Estimates, from a fitted model

For each compound: ML-estimated band gap [eV]; ML-estimated volume per atom [Å³]
CsNa₃FeI₆ = 2.61 38.6
NaAl2Ag3Se4S = 2.28 23.4
B1.72Sb0.234Cr0.026S3 (P-3m1) = 2.29 20.6
Y(InTe₂)₃ = 0.85 33.7
Sr₂GdC₂O₆Br₃ = 5.29 17.88
Cs₂.₈Rb₁.₂CuSb₂F₁₂ = 2.64 19.61
RbPr₀.₄Nd₀.₆Te₂ = 2.12 38.8
Li₂Cd₃(SO₃)₄ = 4.97 13.86
NaInS₀.₂Se₁.₈ = 2.54 24.1
EuTl2GeSe4 = 1.64 28.6
MgTi2As2O10 = 3.24 12.02
BaNa₂S₂ = 3.68 26.4
Zn₀.₆₄Mn₀.₃₆Te = 2.00 28.7
Na₂Cd₃Te₄ = 1.97 31.4
Li2Cs0.2Rb0.8P = 1.71 23.7
Rb₂In₃CuSe₆ (C2/c) = 1.59 30.1